Compound	Space group	Theory	Estimated absorption onset relative to the band gap [eV]
Li₆Fe₂Br₉Cl₂	I4/mmm	ML-r²SCAN+rVV10 shifted to the HSE06 gap	0.216
C13H16O3	P21	ML-r²SCAN shifted to the HSE06 gap	0.048
NaMnAsO₄	Pnma	ML-r²SCAN+U shifted to the HSE06 gap	0.838
Ni₃Al₄O₉	Cm	ML-r²SCAN shifted to the HSE06 gap	0.144
Gd2Cr3S12	P-1	ML-r²SCAN+rVV10 shifted to the HSE06 gap	0.105
Sc2S3	Pnma	ML-r²SCAN shifted to the HSE06 gap	0.578
MgZn₂N₂	P6̄2m	ML-r²SCAN shifted to the HSE06 gap	0.036
C11H11F2NO3	P21	ML-r²SCAN+rVV10 shifted to the HSE06 gap	0.039
NiTi₁₁O₂₄	Cmmm	ML-r²SCAN+U shifted to the HSE06 gap	0.384
La₃(TeO₆)(SbO₃)	P6₃	ML-r²SCAN shifted to the HSE06 gap	0.106
LiRaAlF₆	P312	ML-r²SCAN shifted to the HSE06 gap	0.365
Cs₂NaIrF₆	C2/m	ML-r²SCAN shifted to the HSE06 gap with spin–orbit coupling	1.242